Properties predicted by machine learning for materials that may not exist (not first-principles results)

Task: estimate the ML-r2SCAN+rVV10, against HSE06's band edges result for interstitial chlorine in orthorhombic YSeBr (space group #59).
Answer: deepest defect transition level, from the nearer of the VBM and CBM 1.02 eV

Task: estimate the ML-r2SCAN, against HSE06's band edges result for interstitial yttrium in tetragonal Al$_{2}$CTe (space group #122).
Answer: deepest defect transition level, from the nearer of the VBM and CBM 0.358 eV

Q: What does ML-r2SCAN, against HSE06's band edges give for nitrogen at the oxygen position in tetragonal BaPbTi$_{2}$O$_{6}$ (space group #107)?
A: The deepest defect transition level, from the nearer of the VBM and CBM is 1.10 eV.

Q: What does ML-r2SCAN, against HSE06's band edges give for interstitial chlorine in monoclinic Ba$_{3}$GeO$_{5}$ (space group #4)?
A: The deepest defect transition level, from the nearer of the VBM and CBM is 1.53 eV.

Task: estimate the ML-r2SCAN, against HSE06's band edges result for interstitial Pt in Hf3GeO8 (space group I-42m).
Answer: deepest defect transition level, from the nearer of the VBM and CBM 2.87 eV

Task: estimate the ML-r2SCAN+rVV10, against HSE06's band edges result for interstitial hydrogen in monoclinic Ag$_{2}$CdGeTe$_{3}$S (space group #8).
Answer: deepest defect transition level, from the nearer of the VBM and CBM 0.190 eV

Q: What does ML-r2SCAN, against HSE06's band edges give for vanadium at the aluminum position in cubic GaAl$_{3}$P$_{4}$ (space group #215)?
A: The deepest defect transition level, from the nearer of the VBM and CBM is 0.52 eV.

Q: What does ML-r2SCAN, against HSE06's band edges give for interstitial C in La3SnO6 (space group R-3)?
A: The deepest defect transition level, from the nearer of the VBM and CBM is 1.64 eV.

Q: What does ML-r2SCAN, against HSE06's band edges give for a vacant oxygen site in tetragonal Si$_{2}$PbO$_{6}$ (space group #136)?
A: The deepest defect transition level, from the nearer of the VBM and CBM is 0.74 eV.

Q: What does ML-r2SCAN+rVV10, against HSE06's band edges give for interstitial hydrogen in orthorhombic PbBr$_{2}$ (space group #62)?
A: The deepest defect transition level, from the nearer of the VBM and CBM is 1.65 eV.

Task: estimate the ML-r2SCAN+rVV10, against HSE06's band edges result for interstitial P in Ca4Cu2GeTe2Se5 (space group P21/c).
Answer: deepest defect transition level, from the nearer of the VBM and CBM 0.54 eV

Task: estimate the ML-r2SCAN, against HSE06's band edges result for interstitial S in LuTaO4 (space group P2/c).
Answer: deepest defect transition level, from the nearer of the VBM and CBM 2.57 eV

Q: What does ML-r2SCAN, against HSE06's band edges give for copper at the gallium position in orthorhombic CaGa$_{2}$O$_{4}$ (space group #62)?
A: The deepest defect transition level, from the nearer of the VBM and CBM is 2.14 eV.

Task: estimate the ML-r2SCAN+rVV10, against HSE06's band edges result for interstitial iron in orthorhombic LiB$_{6}$C (space group #38).
Answer: deepest defect transition level, from the nearer of the VBM and CBM 0.97 eV

Task: estimate the ML-r2SCAN+rVV10, against HSE06's band edges result for iron at the aluminum position in tetragonal InAlAs$_{2}$ (space group #115).
Answer: deepest defect transition level, from the nearer of the VBM and CBM 0.52 eV

Task: estimate the ML-r2SCAN+rVV10, against HSE06's band edges result for copper at the zinc position in cubic Zn$_{4}$Te$_{3}$Se (space group #215).
Answer: deepest defect transition level, from the nearer of the VBM and CBM 0.60 eV

Q: What does ML-r2SCAN+rVV10, against HSE06's band edges give for chromium at the copper position in tetragonal Cu$_{2}$InAlTe$_{4}$ (space group #82)?
A: The deepest defect transition level, from the nearer of the VBM and CBM is 0.55 eV.

Task: estimate the ML-r2SCAN, against HSE06's band edges result for zirconium at the phosphorus position in wurtzite-derived Mg$_{2}$PN$_{3}$.
Answer: deepest defect transition level, from the nearer of the VBM and CBM 0.86 eV

Q: What does ML-r2SCAN, against HSE06's band edges give for interstitial chlorine in orthorhombic MgSiAsP (space group #24)?
A: The deepest defect transition level, from the nearer of the VBM and CBM is 0.64 eV.

Task: estimate the ML-r2SCAN, against HSE06's band edges result for palladium at the aluminum position in alumotantite (AlTaO$_{4}$).
Answer: deepest defect transition level, from the nearer of the VBM and CBM 2.22 eV

Q: What does ML-r2SCAN+rVV10, against HSE06's band edges give for interstitial platinum in orthorhombic Be$_{3}$Ge$_{2}$SiAs$_{6}$ (space group #33)?
A: The deepest defect transition level, from the nearer of the VBM and CBM is 0.430 eV.

Task: estimate the ML-r2SCAN, against HSE06's band edges result for arsenic at the tin position in tetragonal Mg$_{2}$SnGeP$_{4}$ (space group #82).
Answer: deepest defect transition level, from the nearer of the VBM and CBM 0.71 eV

Task: estimate the ML-r2SCAN, against HSE06's band edges result for phosphorus at the sulfur position in tetragonal CuBe$_{2}$GaS$_{4}$ (space group #121).
Answer: deepest defect transition level, from the nearer of the VBM and CBM 1.26 eV

Q: What does ML-r2SCAN, against HSE06's band edges give for cobalt at the niobium position in monoclinic LaNbO$_{4}$ (space group #15)?
A: The deepest defect transition level, from the nearer of the VBM and CBM is 1.98 eV.

Q: What does ML-r2SCAN, against HSE06's band edges give for Hg on C's site in AlSi3C3N (space group P3m1)?
A: The deepest defect transition level, from the nearer of the VBM and CBM is 0.97 eV.

Q: What does ML-r2SCAN, against HSE06's band edges give for interstitial nitrogen in hexagonal BaSn$_{3}$O$_{4}$ (space group #190)?
A: The deepest defect transition level, from the nearer of the VBM and CBM is 1.14 eV.

Task: estimate the ML-r2SCAN, against HSE06's band edges result for cadmium at the bismuth position in monoclinic ScIn$_{12}$Ga$_{3}$BiN$_{17}$ (space group #8).
Answer: deepest defect transition level, from the nearer of the VBM and CBM 0.262 eV

Q: What does ML-r2SCAN, against HSE06's band edges give for interstitial hydrogen in tetragonal ZnGeAs$_{2}$ (space group #122)?
A: The deepest defect transition level, from the nearer of the VBM and CBM is 0.285 eV.

Q: What does ML-r2SCAN, against HSE06's band edges give for chromium at the silver position in orthorhombic Ag$_{2}$SiTe$_{2}$Se (space group #36)?
A: The deepest defect transition level, from the nearer of the VBM and CBM is 0.386 eV.

Task: estimate the ML-r2SCAN, against HSE06's band edges result for interstitial hydrogen in orthorhombic BaGeO$_{3}$ (space group #62).
Answer: deepest defect transition level, from the nearer of the VBM and CBM 0.98 eV

Task: estimate the ML-r2SCAN, against HSE06's band edges result for interstitial iron in orthorhombic SrLaGa$_{3}$O$_{7}$ (space group #35).
Answer: deepest defect transition level, from the nearer of the VBM and CBM 2.02 eV